Machine-learning estimates, not calculations

{"formula": "hexagonal LaZn5(10-10) on a cubic SrTiO3(100) substrate", "xc": "ML-r2SCAN+rVV10", "remark": "this method failed a lab check: work of separation", "separation work [J m⁻²]": 1.66}
{"formula": "tetragonal Sn(100) on a tetragonal WSi2(001) substrate", "xc": "ML-r2SCAN+rVV10", "separation work [J m⁻²]": 1.63}
{"formula": "cubic LaNi2(111) on a tetragonal ZrO2(001) substrate", "xc": "ML-r2SCAN+rVV10", "remark": "this method failed a lab check: work of separation", "separation work [J m⁻²]": 1.61}
{"formula": "Ni(001)/TaN(10−11) (ε-TaN structure) stack", "xc": "ML-r2SCAN+rVV10", "remark": "this method has passed no lab check, and failed one on pairs that react", "ideal work of separation (W_sep) [J m⁻²]": 3.81}
{"formula": "orthorhombic BaZnF4(010) on an orthorhombic LaInO3(100) substrate", "xc": "ML-r2SCAN+rVV10", "separation work [J m⁻²]": 1.02}
{"formula": "cubic YB6(110) on a perovskite LaRhO3(100) substrate", "xc": "ML-r2SCAN+rVV10", "remark": "this method failed a lab check: work of separation", "separation work [J m⁻²]": 3.88}
{"formula": "rhombohedral B13C2(0001) on a cubic LaB6(111) substrate", "xc": "ML-r2SCAN+rVV10", "separation work [J m⁻²]": 3.46}
{"formula": "hexagonal Co(0001) on a fergusonite GdNbO4(110) substrate", "xc": "ML-r2SCAN+rVV10", "remark": "this method failed a lab check: work of separation", "separation work [J m⁻²]": 1.03}
{"formula": "hexagonal Sr(10-11) on an orthorhombic NiSi(001) substrate", "xc": "ML-r2SCAN+rVV10", "separation work [J m⁻²]": 2.1}
{"formula": "monoclinic YTaO4(001) on an orthorhombic ZnGeN2(010) substrate", "xc": "ML-r2SCAN+rVV10", "separation work [J m⁻²]": 2.38}
{"formula": "cubic ZrN(100) on an orthorhombic RuSb2(101) substrate", "xc": "ML-r2SCAN+rVV10", "remark": "this method failed a lab check: work of separation", "separation work [J m⁻²]": 1.96}
{"formula": "Sn(100)/YF3(111) (β-YF3 type) stack", "xc": "ML-r2SCAN+rVV10", "remark": "this method failed a lab check: a work of adhesion's change between two substrates", "ideal work of separation (W_sep) [J m⁻²]": 0.34}
{"formula": "Cmcm BaPd(010) on Fd-3m ZrMo2(110)", "xc": "ML-r2SCAN+rVV10", "separation work [J m⁻²]": 1.88}
{"formula": "monoclinic InTaO4(110) on an orthorhombic GdAlO3(100) substrate", "xc": "ML-r2SCAN+rVV10", "separation work [J m⁻²]": 2.49}
{"formula": "rhombohedral Y2C(10-14) on a fcc Au(110) substrate", "xc": "ML-r2SCAN+rVV10", "separation work [J m⁻²]": 3.22}
{"formula": "L10 MnPt(001) on a fcc Th(100) substrate", "xc": "ML-r2SCAN+rVV10", "separation work [J m⁻²]": 3.5}